Estimates for ideal, clean interfaces

ML-estimated r2SCAN+rVV10 predicts that a film of SrBiO₃(011) (P2₁/c) on SrCO₃(001) (Pnma) has an interface separation energy of 1.07 J/m2. ML-estimated r2SCAN+rVV10 predicts that Im-3m Cr(110) on Pnma BaH2(100) (remark: this method failed a lab check: work of separation) has an interface separation energy of 1.53 J/m2. ML-estimated r2SCAN+rVV10 gives R-3c Ni3C(01-12) on P63/mmc BaNiO3(11-20) (remark: this method failed a lab check: work of separation) an interface separation energy of 1.88 J/m2. ML-estimated r2SCAN+rVV10 gives P63/mmc La(0001) on Fm-3m LuN(100) (remark: this method failed a lab check: work of separation) an interface separation energy of 1.49 J/m2. ML-estimated r2SCAN+rVV10 predicts that a film of Fe(110) (Im3̄m) on ScPO₄(110) (I4₁/amd) (remark: this method failed a lab check: work of separation) has an interface separation energy of 1.01 J/m2. ML-estimated r2SCAN+rVV10 gives a film of Os(101̄1) (P6₃/mmc) on B₆O(011̄2) (R3̄m) (remark: this method failed a lab check: work of separation) an interface separation energy of 4.14 J/m2. ML-estimated r2SCAN+rVV10 gives a TiAl(101) coating on Li₃PO₄(010) (remark: this method failed a lab check: a work of adhesion's change between two substrates) a work of interfacial separation per unit area of 0.87 J/m2. ML-estimated r2SCAN+rVV10 predicts that P63/mmc TaS2(0001) on Fm-3m Rb2TeCl6(111) (remark: this method failed a lab check: work of separation) has an interface separation energy of 0.22 J/m2. ML-estimated r2SCAN+rVV10 gives Pbam Y4C5(010) on P63/mmc Co(0001) an interface separation energy of 3.21 J/m2. ML-estimated r2SCAN+rVV10 predicts that a film of AuSn(101̄1) (P6₃/mmc) on HfS₂(0001) (P3̄m1) (remark: this method failed a lab check: work of separation) has an interface separation energy of 0.49 J/m2. ML-estimated r2SCAN+rVV10 predicts that a film of Pt₃Ge(112) (I4/mcm) on Co₂FeAl(110) (Fm3̄m) has an interface separation energy of 3.74 J/m2. ML-estimated r2SCAN+rVV10 predicts that a film of Co₂Si(100) (Pnma) on RbDyO₂(101̄4) (R3̄m) (remark: this method failed a lab check: work of separation) has an interface separation energy of 1.83 J/m2. ML-estimated r2SCAN+rVV10 gives a film of TmAu(111) (Pm3̄m) on P(010) (Cmce) (remark: this method failed a lab check: work of separation) an interface separation energy of 1.99 J/m2. ML-estimated r2SCAN+rVV10 gives a film of AlB₂(101̄1) (P6/mmm) on MgPd(111) (Pm3̄m) an interface separation energy of 2.52 J/m2. ML-estimated r2SCAN+rVV10 gives a film of YAlO₃(100) (Pnma) on HfSe₃(101̄) (P2₁/m) an interface separation energy of 0.99 J/m2. ML-estimated r2SCAN+rVV10 predicts that a film of Cu₂HgSiTe₄(110) (I4̄2m) on CsAu(110) (Pm3̄m) has an interface separation energy of 0.67 J/m2. ML-estimated r2SCAN+rVV10 predicts that Pm-3m LaCd(111) on P6/mmm La10Si8O3(10-10) has an interface separation energy of 1.76 J/m2. ML-estimated r2SCAN+rVV10 gives a film of TaB(111) (Cmcm) on WC(101̄0) (P6̄m2) an interface separation energy of 4.84 J/m2. ML-estimated r2SCAN+rVV10 predicts that P21/m ZrTe3(10-1) on R-3m Ba3V2O8(01-12) (remark: this method failed a lab check: work of separation) has an interface separation energy of 0.68 J/m2. ML-estimated r2SCAN+rVV10 predicts that a film of LaAlO₃(011̄2) (R3̄c) on MgGeN₂(010) (Pna2₁) has an interface separation energy of 1.75 J/m2. ML-estimated r2SCAN+rVV10 gives a film of Al(100) (Fm3̄m) on MoP₂(010) (Cmc2₁) an interface separation energy of 1.64 J/m2. ML-estimated r2SCAN+rVV10 gives an Al₃Sc(111) coating on RuO₂(110) (remark: this method has passed no lab check, and failed one on pairs that react) a work of interfacial separation per unit area of 4.2 J/m2. ML-estimated r2SCAN+rVV10 gives a film of NbAu₂(101̄0) (P6/mmm) on NbTe₄(111) (P4/mcc) an interface separation energy of 2.88 J/m2. ML-estimated r2SCAN+rVV10 predicts that a film of TiIr₃(111) (Pm3̄m) on Fe(111) (Im3̄m) has an interface separation energy of 4.2 J/m2.